Calculated results with some random noise added

{"compound": "β-gallium oxide", "space_group": "C2/m", "system": "Be_{Ga}-Ca_{Ga}", "method": "approximate HSE06", "E_bind (Fermi energy at the conduction band edge, energy cost of separating the pair) [eV]": 0.11}